Estimated by a model fitted to DFT

[surrogate hybrid DFT (HSE06)] α-quartz GeO2 [P3121], In on Ge's site next to Mo on Ge's site: binding energy (positive if they attract) (In_Ge(-1) + Mo_Ge(+1) → In_Ge–Mo_Ge(0)) = 0.98 eV
[ML-estimated hybrid DFT (HSE06)] alpha-aluminum(III) oxide [No. 167], iron-phosphorus pair (Fe_{Al}–P_{O}): binding energy (positive if they attract) (between neutral defects) = 1.24 eV
[estimated hybrid DFT (HSE06)] wurtzite aluminium nitride [No. 186], silver-arsenic pair (Ag_{Al}–As_{N}): binding energy (positive if they attract) (between neutral defects) = 2.19 eV
[ML-estimated hybrid DFT (HSE06)] 4H-SiC [P63mc], B on Si's site next to Sn on C's site: binding energy (positive if they attract) (B_Si(0) + Sn_C(+1) → B_Si–Sn_C(+1)) = 2.89 eV
[ML-hybrid DFT (HSE06)] monoclinic ZrO2 [P21/c], Ca on Zr's site next to interstitial Cu: binding energy (positive if they attract) (between neutral defects) = 5.79 eV
[surrogate hybrid DFT (HSE06)] quartz (silicon(IV) oxide) [No. 154], magnesium-copper pair (Mg_{Si}–Cuᵢ): binding energy (positive if they attract) (Mg_Si(-2) + Cu_i(-1) → Mg_Si–Cu_i(-3)) = -0.39 eV
[ML-hybrid DFT (HSE06)] HfO2 [Pca21], Ca on Hf's site next to Sc on Hf's site: binding energy (positive if they attract) (Ca_Hf(0) + Sc_Hf(0) → Ca_Hf–Sc_Hf(0)) = 0.75 eV
[ML-hybrid DFT (HSE06)] α-gallium mononitride, fluorine-sodium pair (F_{N}–Na_{Ga}): binding energy (positive if they attract) (F_N(+2) + Na_Ga(-2) → F_N–Na_Ga(0)) = 2.99 eV
[ML-hybrid DFT (HSE06)] cubic Y2O3 [Ia-3], F on O's site next to Sc on Y's site: binding energy (positive if they attract) (F_O(+1) + Sc_Y(0) → F_O–Sc_Y(+1)) = 0.17 eV
[ML-predicted hybrid DFT (HSE06)] cubic Sc2O3 [Ia-3], B on Sc's site next to interstitial N: binding energy (positive if they attract) (B_Sc(0) + N_i(+2) → B_Sc–N_i(+2)) = 1.97 eV
[ML-predicted hybrid DFT (HSE06)] β-trisilicon tetranitride, magnesium-lithium pair (Mg_{Si}–Liᵢ): binding energy (positive if they attract) (between neutral defects) = 5.63 eV
[estimated hybrid DFT (HSE06)] rutile TiO2 [P42/mnm], Fe on Ti's site next to interstitial Na: binding energy (positive if they attract) (Fe_Ti(-2) + Na_i(+1) → Fe_Ti–Na_i(-1)) = 0.28 eV
[ML-estimated hybrid DFT (HSE06)] MgO [Fm-3m], interstitial Cu next to interstitial Cu: binding energy (positive if they attract) (Fermi level at mid-gap) = -0.02 eV
[estimated hybrid DFT (HSE06)] tetragonal rutile tin(IV) oxide, arsenic-calcium pair (As_{O}–Ca_{Sn}): binding energy (positive if they attract) (As_O(+5) + Ca_Sn(-1) → As_O–Ca_Sn(+4)) = 4.49 eV
[ML-predicted hybrid DFT (HSE06)] cubic diamond (carbon), arsenic-sodium pair (As_{C}–Naᵢ): binding energy (positive if they attract) (As_C(+1) + Na_i(+1) → As_C–Na_i(+2)) = -1.29 eV
[ML-predicted hybrid DFT (HSE06)] zinc-blende Si₀.₅Ge₀.₅, sulfur-oxygen pair (S_{Ge}–Oᵢ), an ordered alloy: binding energy (positive if they attract) (Fermi level at the conduction band's bottom) = 0.71 eV
[ML-estimated hybrid DFT (HSE06)] diamond cubic Si [Fd-3m], interstitial Mn next to interstitial Si: binding energy (positive if they attract) (Mn_i(0) + Si_i(0) → Mn_i–Si_i(0)) = 2.36 eV
[ML-hybrid DFT (HSE06)] beta-gallium sesquioxide, sulfur-nickel pair (S_{O}–Niᵢ): binding energy (positive if they attract) (Fermi level at the host's own trapped hole's level) = -1.93 eV
[estimated hybrid DFT (HSE06)] zircon-type ZrSiO₄, copper-lithium pair (Cu_{Si}–Liᵢ): binding energy (positive if they attract) (Cu_Si(-1) + Li_i(+1) → Cu_Si–Li_i(0)) = 1.06 eV
[ML-hybrid DFT (HSE06)] rhombohedral perovskite lanthanum aluminium oxide, oxygen-titanium pair (O_{La}–Ti_{Al}): binding energy (positive if they attract) (O_La(+3) + Ti_Al(+1) → O_La–Ti_Al(+4)) = 0.12 eV
[ML-estimated hybrid DFT (HSE06)] 2H-moly disulfide, gallium-vacancy pair (Ga_{S}–V_{Mo}): binding energy (positive if they attract) (between neutral defects) = 2.97 eV
[ML-estimated hybrid DFT (HSE06)] diamond-cubic germanium [No. 227], chlorine-chlorine pair (Clᵢ–Clᵢ): binding energy (positive if they attract) (between neutral defects) = 1.04 eV
[ML-estimated hybrid DFT (HSE06)] cuprite red copper oxide, calcium-tungsten pair (Ca_{Cu}–W_{Cu}): binding energy (positive if they attract) (Fermi level at mid-gap) = -0.23 eV
[ML-hybrid DFT (HSE06)] h-boron nitride [No. 194], sodium-sodium pair (Na_{B}–Na_{B}): binding energy (positive if they attract) (Na_B(0) + Na_B(0) → Na_B–Na_B(0)) = 2.98 eV
[surrogate hybrid DFT (HSE06)] ordered Hf₀.₅Zr₀.₅O₂ [No. 7], magnesium-sulfur pair (Mg_{Hf}–S_{O}), an ordered alloy: binding energy (positive if they attract) (Fermi level at the conduction band's bottom) = 0.46 eV
[surrogate hybrid DFT (HSE06)] 3C-gallium monophosphide, rhenium-silicon pair (Re_{Ga}–Si_{Ga}): binding energy (positive if they attract) (Fermi level at the conduction band's bottom) = 0.41 eV
[estimated hybrid DFT (HSE06)] zinc-blende cadmium(II) telluride, arsenic-copper pair (As_{Te}–Cuᵢ): binding energy (positive if they attract) (As_Te(-1) + Cu_i(+1) → As_Te–Cu_i(0)) = 0.6 eV
[ML-hybrid DFT (HSE06)] zinc-blende GaAs [F-43m], O on As's site next to O on As's site: binding energy (positive if they attract) (Fermi level at the conduction band's bottom) = 0.4 eV
[ML-estimated hybrid DFT (HSE06)] antiferrodistortive strontium titanium trioxide, iron-oxygen pair (Fe_{Ti}–Oᵢ): binding energy (positive if they attract) (Fermi level at the host's own trapped hole's level) = 0.15 eV